{"formula": "Ga0.6La0.4O1.5 in contact with 1L tungsten disulfide", "xc": "ML-r2SCAN with hybrid band edges", "remark": "a learned potential made the glass; this method failed a lab check", "conduction band offset (CBO, the insulator relative to the semiconductor) [eV]": 1.84}
{"formula": "AlInO3 in contact with gallium nitride", "xc": "ML-r2SCAN with hybrid band edges", "remark": "a learned potential made the glass; this method failed a lab check", "conduction band offset (CBO, the insulator relative to the semiconductor) [eV]": -0.35}
{"formula": "HfN0.52O1.22 in contact with 4H-SiC", "xc": "ML-r2SCAN with hybrid band edges", "remark": "a learned potential made the glass; this method failed a lab check", "conduction band offset (CBO, the insulator relative to the semiconductor) [eV]": 0.16}
{"formula": "Ge0.8Mg0.2O1.8 in contact with gallium nitride", "xc": "ML-r2SCAN with hybrid band edges", "remark": "a learned potential made the glass; this method failed a lab check", "conduction band offset (CBO, the insulator relative to the semiconductor) [eV]": 1.08}
{"formula": "Ge0.9Hf0.1O1.22N0.52 in contact with gallium nitride", "xc": "ML-r2SCAN with hybrid band edges", "remark": "a learned potential made the glass; this method failed a lab check", "conduction band offset (CBO, the insulator relative to the semiconductor) [eV]": 0.78}
{"formula": "Er0.7Zn0.3O1.35 in contact with gallium nitride", "xc": "ML-r2SCAN with hybrid band edges", "remark": "a learned potential made the glass; this method failed a lab check; 4f levels left out", "conduction band offset (CBO, the insulator relative to the semiconductor) [eV]": 0.77}
{"formula": "Si0.6Dy0.4O1.8 in contact with SiGe", "xc": "ML-r2SCAN with hybrid band edges", "remark": "a learned potential made the glass; this method failed a lab check; 4f levels left out", "conduction band offset (CBO, the insulator relative to the semiconductor) [eV]": 2.82}
{"formula": "Al0.6Sc0.4O1.5 in contact with gallium antimonide", "xc": "ML-r2SCAN with hybrid band edges", "remark": "a learned potential made the glass; this method failed a lab check", "conduction band offset (CBO, the insulator relative to the semiconductor) [eV]": 2.47}
{"formula": "Ti0.6Ca0.4O1.6 in contact with gallium nitride", "xc": "ML-r2SCAN with hybrid band edges", "remark": "a learned potential made the glass; this method failed a lab check", "conduction band offset (CBO, the insulator relative to the semiconductor) [eV]": 1.20}
{"formula": "Al0.7Nb0.3O1.8 in contact with gallium phosphide", "xc": "ML-r2SCAN with hybrid band edges", "remark": "a learned potential made the glass; this method failed a lab check", "conduction band offset (CBO, the insulator relative to the semiconductor) [eV]": 0.89}
{"formula": "Ta0.7Si0.3O1.43N0.61 in contact with Ge7Sn", "xc": "ML-r2SCAN with hybrid band edges", "remark": "a learned potential made the glass; this method failed a lab check", "conduction band offset (CBO, the insulator relative to the semiconductor) [eV]": 1.84}
{"formula": "amorphous Nb2O5 on SiGe", "xc": "ML-r2SCAN with hybrid band edges", "remark": "a learned potential made the glass; this method failed a lab check", "conduction band offset (CBO, the insulator relative to the semiconductor) [eV]": 0.41}
{"formula": "Hf0.8Lu0.2O1.38N0.35 in contact with 4H-SiC", "xc": "ML-r2SCAN with hybrid band edges", "remark": "a learned potential made the glass; this method failed a lab check", "conduction band offset (CBO, the insulator relative to the semiconductor) [eV]": 0.31}
{"formula": "Zr0.7Sc0.3O1.85 in contact with gallium nitride", "xc": "ML-r2SCAN with hybrid band edges", "remark": "a learned potential made the glass; this method failed a lab check", "conduction band offset (CBO, the insulator relative to the semiconductor) [eV]": 1.43}
{"formula": "Zn0.7Al0.3O0.84N0.21 in contact with 4H-SiC", "xc": "ML-r2SCAN with hybrid band edges", "remark": "a learned potential made the glass; this method failed a lab check", "conduction band offset (CBO, the insulator relative to the semiconductor) [eV]": -1.17}
{"formula": "Hf2Tm2O7 in contact with gallium nitride", "xc": "ML-r2SCAN with hybrid band edges", "remark": "a learned potential made the glass; this method failed a lab check; 4f levels left out", "conduction band offset (CBO, the insulator relative to the semiconductor) [eV]": 1.74}
{"formula": "V0.8Si0.2O1.75N0.44 in contact with 4H-SiC", "xc": "ML-r2SCAN with hybrid band edges", "remark": "a learned potential made the glass; this method failed a lab check", "conduction band offset (CBO, the insulator relative to the semiconductor) [eV]": -0.16}
{"formula": "lanthanum nitride in contact with silicon", "xc": "ML-r2SCAN with hybrid band edges", "remark": "a learned potential made the glass; this method failed a lab check", "conduction band offset (CBO, the insulator relative to the semiconductor) [eV]": 0.28}
{"formula": "amorphous Hf0.6La0.4O1.8 on Si3Ge", "xc": "ML-r2SCAN with hybrid band edges", "remark": "a learned potential made the glass; this method failed a lab check", "conduction band offset (CBO, the insulator relative to the semiconductor) [eV]": 2.03}
{"formula": "amorphous Zn0.6Ti0.4O1.4 on monolayer MoSe2", "xc": "ML-r2SCAN with hybrid band edges", "remark": "a learned potential made the glass; this method failed a lab check", "conduction band offset (CBO, the insulator relative to the semiconductor) [eV]": 1.15}
{"formula": "amorphous Zn0.9Hf0.1Se0.67N0.29 on GaN", "xc": "ML-r2SCAN with hybrid band edges", "remark": "a learned potential made the glass; this method failed a lab check", "conduction band offset (CBO, the insulator relative to the semiconductor) [eV]": 0.48}
{"formula": "Hf0.6Eu0.4O1.8 in contact with 4H-SiC", "xc": "ML-r2SCAN with hybrid band edges", "remark": "a learned potential made the glass; this method failed a lab check", "conduction band offset (CBO, the insulator relative to the semiconductor) [eV]": 0.65}
{"formula": "Al0.7Pr0.3O1.5 in contact with 1L tungsten disulfide", "xc": "ML-r2SCAN with hybrid band edges", "remark": "a learned potential made the glass; this method failed a lab check; 4f levels left out", "conduction band offset (CBO, the insulator relative to the semiconductor) [eV]": 2.59}
{"formula": "Y0.5Hf0.5S1.5N0.17 in contact with silicon", "xc": "ML-r2SCAN with hybrid band edges", "remark": "a learned potential made the glass; this method failed a lab check", "conduction band offset (CBO, the insulator relative to the semiconductor) [eV]": 1.02}
{"formula": "AlNdO3 in contact with silicon", "xc": "ML-r2SCAN with hybrid band edges", "remark": "a learned potential made the glass; this method failed a lab check; 4f levels left out", "conduction band offset (CBO, the insulator relative to the semiconductor) [eV]": 1.85}
{"formula": "Hf0.9Ga0.1O1.95 in contact with In2AsP", "xc": "ML-r2SCAN with hybrid band edges", "remark": "a learned potential made the glass; this method failed a lab check", "conduction band offset (CBO, the insulator relative to the semiconductor) [eV]": 2.94}
{"formula": "ZnTi0.14O1.29 in contact with 1L molybdenum ditelluride", "xc": "ML-r2SCAN with hybrid band edges", "remark": "a learned potential made the glass; this method failed a lab check", "conduction band offset (CBO, the insulator relative to the semiconductor) [eV]": 0.34}
{"formula": "Ta0.5Ga0.5O1.71N0.19 in contact with 4H-SiC", "xc": "ML-r2SCAN with hybrid band edges", "remark": "a learned potential made the glass; this method failed a lab check", "conduction band offset (CBO, the insulator relative to the semiconductor) [eV]": 0.29}
{"formula": "Al0.7P0.3O1.31N0.33 in contact with gallium arsenide", "xc": "ML-r2SCAN with hybrid band edges", "remark": "a learned potential made the glass; this method failed a lab check", "conduction band offset (CBO, the insulator relative to the semiconductor) [eV]": 2.81}
{"formula": "amorphous Si1O0.8N0.8 on Si", "xc": "ML-r2SCAN with hybrid band edges", "remark": "a learned potential made the glass; this method failed a lab check", "conduction band offset (CBO, the insulator relative to the semiconductor) [eV]": 2.35}
{"formula": "amorphous B0.8Sr0.2O1.4 on GaN", "xc": "ML-r2SCAN with hybrid band edges", "remark": "a learned potential made the glass; this method failed a lab check", "conduction band offset (CBO, the insulator relative to the semiconductor) [eV]": 3.55}
{"formula": "amorphous La0.8Sc0.2O1.5 on monolayer WS2", "xc": "ML-r2SCAN with hybrid band edges", "remark": "a learned potential made the glass; this method failed a lab check", "conduction band offset (CBO, the insulator relative to the semiconductor) [eV]": 3.43}